At the ML-r2SCAN+rVV10 level, non-crystalline Si0.9P0.1O0.82N0.82 (remark: a learned potential made the glass) shows a Young's modulus E of 158 GPa. According to ML-r2SCAN+rVV10, amorphous Si92C8 at 2.475 g/cm³ (remark: a learned potential made the glass) has a Young's modulus E of 131 GPa.